Q: What does ML-r²SCAN+rVV10 with HSE06 band edges give for cubic carbon (100) on a lead sulfide (100) substrate?
A: The valence offset (film less substrate) is -1.1 eV.

Task: estimate the ML-r2SCAN result for amorphous lanthanum magnesium oxide (La$_{0.93}$Mg$_{0.07}$O$_{1.465}$) (remark: a learned potential made the glass).
Answer: static dielectric constant 26

Task: estimate the ML-HSEsol result for BaSb$_{2}$Zn$_{2}$ [Pnma, no. 62] (remark: without LO-TO splitting).
Answer: highest zone-center phonon 204 cm-1

Task: estimate the ML-r2SCAN result for Ca8Co2NiPdN6 [Cm].
Answer: formation energy -0.8 eV/atom

Task: estimate the ML-HSE06 result for Ba$_{2}$Mg$_{4}$O$_{8}$Y [Cmmm, no. 65].
Answer: estimated band gap 0.0 eV

Q: What does ML-r²SCAN+rVV10 give for the neutral chlorine vacancy (V$_{\mathrm{Cl}}$) in Cl$_{2}$ScZr$_{2}$ [R$\bar{3}$m, no. 166] (chlorine-rich environment)?
A: The formation energy is 3.8 eV.

Q: What does ML-PBEsol give for Ni2BeAl [Fm-3m]?
A: The resistivity at 300 K is 6 μΩ cm.

Task: estimate the ML-r²SCAN with HSE06 band edges result for the AuIn$_{2}$–silicon (001) interface, with P segregation (remark: this method failed a lab check).
Answer: electron barrier 0.5 eV

Q: What does ML-HSE06 give for a-Ge-Te-S-Sb (37 at.% Te, 14 at.% S and 6 at.% Sb, balance Ge) (remark: a learned potential made the glass)?
A: The estimated gap without tail states is 1.4 eV.

Q: What does ML-r2SCAN give for Am$_{2}$Mo$_{3}$Nb$_{3}$Sn$_{2}$ [P4/mmm, no. 123]?
A: The formation energy is -0.2 eV/atom.

Q: What does ML-RPBE give for a (110)-oriented CuGa$_{5}$Mo$_{2}$ surface [Cmmm, no. 65]?
A: The adsorption energy of O by RPBE is -0.1 eV.

Task: estimate the ML-r²SCAN+D3 result for amorphous Sb7Si3S90 (remark: a learned potential made the glass).
Answer: estimated gap without tail states 2.2 eV